Estimates for ideal, clean interfaces

[ML-predicted r²SCAN+rVV10] ditantalum nitride (10-10) deposited on silicon ditelluride (10-10): work of interfacial separation = 2.5 J m⁻²
[ML-predicted r²SCAN+rVV10] hexagonal yttrium disilicide (10-11) deposited on CaZn2P2(0001) (remark: this method failed a lab check: work of separation): work of interfacial separation = 0.91 J m⁻²
[ML-predicted r²SCAN+rVV10] lutetium pyrosilicate (010) deposited on RuGa2(010): work of interfacial separation = 1.11 J m⁻²
[ML-predicted r²SCAN+rVV10] P213 PdGa(100) on I4/mcm CuAl2(101): work of interfacial separation = 2.45 J m⁻²
[ML-predicted r²SCAN+rVV10] I4/mmm NbPd3(001) on P63/mmc Sr(0001): work of interfacial separation = 2.4 J m⁻²
[ML-predicted r²SCAN+rVV10] PtIn2(110) deposited on lead telluride (100) (remark: this method failed a lab check: work of separation): work of interfacial separation = 0.83 J m⁻²
[ML-predicted r²SCAN+rVV10] ruthenium(0001) deposited on diniobium carbide (100): work of interfacial separation = 4.01 J m⁻²
[ML-predicted r²SCAN+rVV10] ruthenium(0001) deposited on tantalum dioxide (110): work of interfacial separation = 2.24 J m⁻²
[ML-predicted r²SCAN+rVV10] platinum(111) deposited on Y-terminated yttrium diboride (11−21) (remark: this method has passed no lab check, and failed one on pairs that react): work of separation (WoS) = 4.35 J m⁻²
[ML-predicted r²SCAN+rVV10] MgPSe3(0001) deposited on bismuth selenide (0001): work of interfacial separation = 0.22 J m⁻²
[ML-predicted r²SCAN+rVV10] titanium aluminide (101) deposited on potassium zinc fluoride (100) (remark: this method failed a lab check: work of separation): work of interfacial separation = 1.62 J m⁻²
[ML-predicted r²SCAN+rVV10] yttrium(0001) deposited on potassium chloride (110) (remark: this method failed a lab check: a work of adhesion's change between two substrates): work of separation (WoS) = 0.7 J m⁻²
[ML-predicted r²SCAN+rVV10] YGe(001) deposited on CsS(101) (remark: this method failed a lab check: work of separation): work of interfacial separation = 1.24 J m⁻²
[ML-predicted r²SCAN+rVV10] holmium(0001) deposited on barium fluoride (111) (remark: this method failed a lab check: work of separation): work of interfacial separation = 0.76 J m⁻²
[ML-predicted r²SCAN+rVV10] tantalum hemicarbide (01-11) deposited on lanthanum monosulfide (100): work of interfacial separation = 1.74 J m⁻²
[ML-predicted r²SCAN+rVV10] titanium trialuminide (001) deposited on TbMg(100): work of interfacial separation = 2.95 J m⁻²
[ML-predicted r²SCAN+rVV10] Ir4Si5(100) deposited on Ir2Si(001): work of interfacial separation = 3.48 J m⁻²
[ML-predicted r²SCAN+rVV10] F-43m TiPtGe(100) on R-3m KSmS2(10-14): work of interfacial separation = 1.32 J m⁻²
[ML-predicted r²SCAN+rVV10] Nb2Se(001) deposited on magnesium(0001): work of interfacial separation = 1 J m⁻²
[ML-predicted r²SCAN+rVV10] SrSn(001) deposited on HgIn(10-14): work of interfacial separation = 1.29 J m⁻²
[ML-predicted r²SCAN+rVV10] yttrium dodecaboride (110) deposited on lanthanum hafnate (110) (remark: this method failed a lab check: work of separation): work of interfacial separation = 1.6 J m⁻²
[ML-predicted r²SCAN+rVV10] Hf5Ge3(10-10) deposited on cubic lanthanum oxide (110) (remark: this method failed a lab check: work of separation): work of interfacial separation = 2.15 J m⁻²
[ML-predicted r²SCAN+rVV10] nickel(110) deposited on cobalt aluminide (110): work of interfacial separation = 4.2 J m⁻²
[ML-predicted r²SCAN+rVV10] gallium arsenide (110) deposited on KErS2(10-14): work of interfacial separation = 0.52 J m⁻²
[ML-predicted r²SCAN+rVV10] I41/a CaWO4(101) on P42/nmc ZrO2(001): work of interfacial separation = 1.19 J m⁻²
[ML-predicted r²SCAN+rVV10] yttrium monosilicide (001) deposited on hexagonal cobalt(0001): work of interfacial separation = 2.8 J m⁻²
[ML-predicted r²SCAN+rVV10] sodium(110) deposited on potassium tantalate (110) (remark: this method failed a lab check: a work of adhesion's change between two substrates): work of separation (WoS) = 0.81 J m⁻²
[ML-predicted r²SCAN+rVV10] tantalum nitride (10-11) [P-62m] deposited on CuBSe2(101) (remark: this method failed a lab check: work of separation): work of interfacial separation = 2.21 J m⁻²
[ML-predicted r²SCAN+rVV10] Fm-3m YP(100) on Fm-3m ScSb(100): work of interfacial separation = 1.64 J m⁻²
[ML-predicted r²SCAN+rVV10] iron carbide (110) deposited on magnesium(10-10): work of interfacial separation = 1.93 J m⁻²
[ML-predicted r²SCAN+rVV10] P-3m1 NiTe2(0001) on Pm-3m LaMg(110): work of interfacial separation = 1.9 J m⁻²
[ML-predicted r²SCAN+rVV10] TiTc(100) deposited on TaMoN(001): work of interfacial separation = 4.93 J m⁻²